Li0.8Na0.2SmO2 sample notes — ML-estimated bandgap should be 5.6 electronvolts.
BiOBr0.2I0.8 features an ML-estimated energy gap of 1.5 electron-volts.